Properties predicted by machine learning for possibly hypothetical materials (not calculations).

[ML-r²SCAN] Ba5LuCa6 (Cmmm): interband ε_2 at 3 eV = 3.56
[ML-r²SCAN] CaGa5Si3 (Pm): interband ε_2 at 3 eV = 23.8
[ML-r²SCAN] orthorhombic Ba2Sr9La5Ga8Pd24 (Cmmm, No. 65): interband ε_2 at 3 eV = 9.4
[ML-r²SCAN] CaYPtSn (F-43m): interband ε_2 at 3 eV = 10.7
[ML-r²SCAN] orthorhombic In8GaZn2 (Immm, No. 71): interband ε_2 at 3 eV = 5.29
[ML-r²SCAN] CaLaMn8V2 (C2/m): interband ε_2 at 3 eV = 14.2
[ML-r²SCAN] monoclinic Nb2PdSe5 (C2/m, No. 12): interband ε_2 at 3 eV = 10.5
[ML-r²SCAN] hexagonal HfIrGa (P-62m, No. 189): interband ε_2 at 3 eV = 19.8
[ML-r²SCAN] trigonal Mn3Hg4IrAu4 (P-3m1, No. 164): interband ε_2 at 3 eV = 11.8
[ML-r²SCAN] orthorhombic Au2In2Al (Pmmn, No. 59): interband ε_2 at 3 eV = 13.1
[ML-r²SCAN] orthorhombic Pr3Ir4Al4 (Immm, No. 71): interband ε_2 at 3 eV = 15.9
[ML-r²SCAN] Ta8IrPd2 (C2/m): interband ε_2 at 3 eV = 16.8
[ML-r²SCAN] cubic SrFeIn3 (Pm-3m, No. 221): interband ε_2 at 3 eV = 15.7
[ML-r²SCAN] orthorhombic CaLa3Ga10Pt8 (Pna21, No. 33): interband ε_2 at 3 eV = 11.7
[ML-r²SCAN] SrMg5SnGe (Immm): interband ε_2 at 3 eV = 16.3
[ML-r²SCAN] ZrTiZnFe (P4mm): interband ε_2 at 3 eV = 17.8